Machine-learning estimates, not calculations

Calculations on the nearest-neighbour pair of an extra F atom between lattice sites and substitutional Li on the Hf site in monoclinic HfO2 with estimated HSE06 yield a E_B (neutral) of 0.63 eV.